Within ML-HSE06+D3, CoCr$_4$MnS$_8$ in F$\bar{4}$3m, No. 216 is found to have an atomic volume of 17.0 Å³ per atom. amorphous tantalum-germanium-selenium (5 at.% Ta, 39 at.% Ge and 56 at.% Se) was studied in ML-r2SCAN+rVV10 (remark: a learned potential made the glass), where its average CN equals 3.0. Within ML-r2SCAN+rVV10 with HSE06 band edges, hexagonal zirconium monotelluride (10$\bar{1}$0)/orthorhombic GeAsSe(001), lattice match 2 (remark: this method failed a lab check) is found to have a hole Schottky barrier of 1.19 eV. Within ML-r2SCAN, DyAu3In4 in Cmmm, #65 is found to have an imaginary part of the dielectric function at 633 nm of 25.8.